Estimated by a model fitted to DFT

When the nearest-neighbour configuration of the Zr-on-Al substitution and the Ta-on-Al substitution in sapphire (Al2O3) is calculated with surrogate HSE06, the fixed-charge binding energy for Ta_Al(-2) + Zr_Al(-1) → Ta_Al–Zr_Al(-3) is 1.76 eV.
When the F_Se-Nb_W pair in 2H-WSe2 (P63/mmc) is calculated with ML-estimated HSE06, the binding energy at E_F = the valence band's top is 0.91 eV.
We ran estimated HSE06 on La on Ga's site next to a vacancy of Ga in wurtzite GaN (P63mc) and found that its binding energy (Fermi level at the valence band's top) is 1.75 eV.
When interstitial Li next to Mo substituting for Hf in monoclinic HfO2 is calculated with ML-HSE06, the Fermi-level-dependent binding energy at the host's own trapped hole's level is -0.26 eV.
When Cd on Ga's site next to a vacancy of O in β-Ga2O3 is calculated with ML-predicted HSE06, the binding energy (positive if they attract) (Cd_Ga(-1) + v_O(0) → Cd_Ga–v_O(-1)) is 0.69 eV.
We ran ML-predicted HSE06 on Au on Ge's site next to interstitial H in zinc-blende SiGe (F-43m) (an ordered alloy) and found that its binding energy (positive if they attract) (Fermi level at the valence band's top) is 0.63 eV.
We ran ML-estimated HSE06 on Lu on the Al site paired with an Al interstitial in zinc-blende AlAs and found that its pair binding energy at total charge +1 is 0.26 eV.
When the Cu_i defect adjacent to Sc occupying one Sn site in rutile SnO2 is calculated with ML-predicted HSE06, the binding energy with the Fermi level at the conduction band's bottom is 0.94 eV.
We ran surrogate HSE06 on O on the Si sublattice as a nearest neighbour of As on the C sublattice in 3C-SiC and found that its energy gain upon As_C(+1) + O_Si(+1) → As_C–O_Si(+2) is 0.74 eV.
When F on Sb's site next to interstitial Na in zinc-blende GaSb (F-43m) is calculated with ML-HSE06, the binding energy (positive if they attract) (F_Sb(-2) + Na_i(+1) → F_Sb–Na_i(-1)) is 1.09 eV.
When Ge on Zn's site next to Na on Zn's site in wurtzite ZnO is calculated with ML-HSE06, the defect-pair binding energy for Ge_Zn(+2) + Na_Zn(-1) → Ge_Zn–Na_Zn(+1) is 1.11 eV.
When a complex of the Li-on-Si substitution and one Cu atom in an interstitial position at nearest-neighbour separation in α-quartz SiO2 is calculated with estimated HSE06, the neutral binding energy is 7.77 eV.